Approximate values: calculated results with some random noise added.

Method: approximate r2SCAN (Ansatz, on VASP's structure, spin orbit: False); property: shift of the electron barrier; structure: the In-doped a-Ti0.33Si0.67/Si contact (sample 2, dopant on Si site 1 in plane 4, with 4 Si neighbors); value: 0.54 eV.
In the case of Ga for Si in plane 2 (site 3, with 4 Si as neighbours) at a contact of amorphous Ni0.50Si0.50 on Si, sample 4, the shift of the electron barrier from approximate r2SCAN (Ansatz, unrelaxed) is about 0.20 eV.
Approximate HSE06 with spin–orbit coupling predicts the shift of the electron barrier for Sb-doped a-Ti0.50Si0.50/Si contact sample 26 (dopant on Si site 2, layer 2, coordination: 1 Ti + 4 Si) to be -0.1 eV.
The shift of the electron barrier obtained with approximate r2SCAN (Ansatz, unrelaxed, spin orbit: False) for the In-for-Ge substitution at plane 3, site 4 (2 Ge + 2 Si coordination) in a-Ti0.50(Si,Ge)0.50-on-Si0.5Ge0.5 contact sample 9 is 0.72 eV.
